Output of a DFT surrogate for possibly hypothetical materials:

formula & symmetry & system & functional & remark & result \\
\hline
tetragonal La2ScIr3Ge4 & No. 115 & - & ML-r2SCAN & - & ħω_p 3.71 eV \\
monolayer PbI2 on CuZn(110) & - & - & ML-r2SCAN+rVV10 with HSE06 band edges & this method failed a lab check & φBn 0.25 eV \\
tetragonal In2TeS2 & No. 109 & neutral S vacancy defect (v(S)), sulfur chemical potential at its upper limit & ML-r2SCAN+rVV10 & - & defect formation enthalpy ΔHf 2.06 eV \\
hexagonal Ca3AsPo2 & No. 194 & - & ML-r2SCAN & - & estimated energy gap 0.00 eV \\